Machine-learning estimates, not calculations

[ML-r2SCAN+rVV10] kesterite-type Cu2ZnGeTe4 (100)/cubic CuI (100): work of separation = 0.54 J/m²
[ML-r2SCAN+rVV10] Fe2P-type Pd2Si (0001)/TaN (10-11) (P-6m2): work of separation = 3.83 J/m²
[ML-r2SCAN+rVV10] monoclinic Pd7Se2 (10-1)/antifluorite Rh2P (100): work of separation = 3.22 J/m²
[ML-r2SCAN+rVV10] Im-3m Cs(110) on Fd-3m TiW(100) [bcc (100)]: work of separation = 0.68 J/m²
[ML-r2SCAN+rVV10] α-Ti2Se (100)/tetragonal Ba2HfS4 (001) (remark: this method failed a lab check: work of separation): work of separation = 1.21 J/m²
[ML-r2SCAN+rVV10] I4/m Ti5Se4(110) on P4/nmm CaHBr(001) (remark: this method failed a lab check: work of separation): work of separation = 0.26 J/m²
[ML-r2SCAN+rVV10] antifluorite Rh2P (111)/tetragonal K2PdCl4 (100) (remark: this method failed a lab check: work of separation): work of separation = 0.54 J/m²
[ML-r2SCAN+rVV10] TaN (10-10) (P-62m)/orthorhombic IrSi (101): work of separation = 3.76 J/m²
[ML-r2SCAN+rVV10] monoclinic Ni3Sn4 (001)/cubic CrN (100) (remark: this method failed a lab check: work of separation): work of separation = 1.75 J/m²
[ML-r2SCAN+rVV10] Pm-3m NiAl(111) on R-3m NaYS2(0001) (remark: this method failed a lab check: work of separation): work of separation = 1.14 J/m²
[ML-r2SCAN+rVV10] cubic NdSe (100)/orthorhombic KCuO2 (010) (remark: this method failed a lab check: work of separation): work of separation = 1.75 J/m²
[ML-r2SCAN+rVV10] tetragonal WSi2 (101)/tetragonal BaNb4O6 (001): work of separation = 1.57 J/m²